Estimated by a model fitted to DFT

According to estimated HSE06, gallium in place of one boron atom beside a Ga_B substitution in BN (F-43m) has a binding energy (positive if they attract) (between neutral defects) of -0.28 eV.

According to ML-predicted HSE06, an interstitial O atom with one Mn atom in an interstitial position as its nearest neighbour in monoclinic HfO2 has a binding energy (positive if they attract) (Fermi level at the host's own trapped hole's level) of -1.82 eV.

At the surrogate HSE06 level, the Cl_i defect and Bi on the C sublattice on neighbouring sites in 4H-SiC (remark: shallow levels aren't counted) shows a position of the 0/-2 level above the VBM of 2.95 eV.

According to ML-predicted HSE06, interstitial F next to interstitial Ga in β-Ga2O3 has a neutral complex dissociation energy of 3.68 eV.

At the surrogate HSE06 level, O at an interstitial site immediately neighbouring P occupying one Zr site in baddeleyite (ZrO2) shows a binding energy associated with P_Zr(+1) + O_i(-2) → P_Zr–O_i(-1) of 1.22 eV.

At the estimated HSE06 level, B on the Al sublattice and O at a site normally held by N on neighbouring sites in wurtzite AlN shows a Fermi-level-dependent binding energy at the conduction band's bottom of 0.9 eV.

According to estimated HSE06, the V_O-Li_i pair in α-quartz SiO2 has a fixed-charge binding energy (q = +3) of -1.63 eV.

According to ML-estimated HSE06, the nearest-neighbour configuration of Mg substituting for Al and one Li atom in an interstitial position in zinc-blende AlAs has a complex binding energy for total charge 0 of 0.51 eV.

At the ML-HSE06 level, F interstitial, q = +1 in bulk 2H-MoS2 shows a migration enthalpy of 1.51 eV.

At the ML-predicted HSE06 level, the Au_Si substitutional defect with an interstitial Cl atom as its nearest neighbour in diamond cubic Si (Fd-3m) (remark: shallow levels aren't counted) shows a transition level for +1/0 relative to the VBM of 0.28 eV.

According to ML-HSE06, Nb substituting for Ga and the P-on-Ga substitution on neighbouring sites in zinc-blende GaAs has a Fermi-level-dependent binding energy at mid-gap of 0.16 eV.

At the ML-HSE06 level, Re on Al's site next to interstitial N in α-Al2O3 shows an equilibrium binding energy at the conduction band's bottom of 0.1 eV.

According to estimated HSE06, a missing O atom beside a Sr atom occupying a Si site in sinoite (Si2N2O) (remark: shallow levels aren't counted) has a 0/-1 thermodynamic level (from VBM) of 3.24 eV.

According to ML-r2SCAN, the -1 state of Sb on Cd moving with a neighbouring V_Cd in CdTe (F-43m) (zinc-blende) has a migration barrier of 1.38 eV.

At the ML-HSE06 level, substitutional Sr on the Hf site in the first coordination shell of In substituting for Zr in Hf0.5Zr0.5O2 in hafnia's polar orthorhombic form, with Hf and Zr in alternate (001) planes shows a binding energy in the neutral charge state of 0.59 eV.

At the estimated HSE06 level, N on the O site paired with a Ti_In substitution in bixbyite In2O3 shows a charge-neutral pair binding energy of 1.24 eV.

At the ML-estimated HSE06 level, a nearest-neighbor pair of an extra, interstitial F atom and Ta in place of one In atom in CuAu-type InGaAs2 (an ordered alloy) shows a binding energy of the complex formed via Ta_In(+1) + F_i(-1) → Ta_In–F_i(0) of 0.54 eV.

According to ML-HSE06, the 1NN complex of Lu at a site normally held by Mg with Ti at a site normally held by Mg in rock-salt MgO (remark: shallow levels aren't counted) has a transition level above valence band (+1/0) of 6.22 eV.

At the surrogate HSE06 level, the first-neighbour pair formed by S occupying one Ge site and an extra O atom between lattice sites in Ge-I (remark: shallow levels aren't counted) shows a ε(+1/0) above the valence band maximum of 0.3 eV.

At the ML-estimated HSE06 level, a nearest-neighbor pair of a nickel atom at an interstitial site and a Mn_i interstitial in hexagonal La2O3 (remark: shallow levels aren't counted) shows a +5/+4 charge-state transition energy above the VBM of 1.81 eV.

According to ML-HSE06, C occupying one Hf site and one Ge atom in place of a host Si atom on neighbouring sites in HfSiO4 (I41/amd) has a binding energy of the pair in charge state +2 of 0.58 eV.

At the surrogate r2SCAN level, diffusing Se interstitials with charge 0 in Y2O3 (Ia-3) (bixbyite) shows a hopping barrier for long-range diffusion of 1.14 eV.

According to ML-HSE06, C on the Zn sublattice next to the Si-on-O substitution in wurtzite ZnO has a binding energy (positive if they attract) (C_Zn(+2) + Si_O(0) → C_Zn–Si_O(+2)) of 2.04 eV.

At the ML-predicted HSE06 level, magnesium substituting for silicon paired with an extra, interstitial nickel atom in zircon-type ZrSiO4 (remark: shallow levels aren't counted) shows a (+1/0) level measured from the valence band maximum of 1.53 eV.